BaCoZnP (P4/nmm) / ML-r2SCAN+rVV10 / Drude plasma energy (maximum over directions): 5.20 eV
Zr4Cu11Ag8Pd3 (I-4) / ML-r2SCAN meta-GGA / Drude plasma energy (maximum over directions): 3.36 eV
Ti15In4Ga3Hg8 (R-3m) / ML-r2SCAN meta-GGA / Drude plasma energy (maximum over directions): 2.03 eV
Y3VRh4 (Immm) / ML-r2SCAN meta-GGA / Drude plasma energy (maximum over directions): 3.52 eV
CrCo2Ni6 (Cmmm) / ML-r2SCAN meta-GGA / Drude plasma energy (maximum over directions): 4.53 eV
Ca8NiGe7Ru4Rh4 (R-3) / ML-r2SCAN meta-GGA / Drude plasma energy (maximum over directions): 2.59 eV
AuSc4TeS2 (P2/m) / ML-r2SCAN meta-GGA / Drude plasma energy (maximum over directions): 3.34 eV
Hf5ScZn4 (P4/mmm) / ML-r2SCAN meta-GGA / Drude plasma energy (maximum over directions): 2.77 eV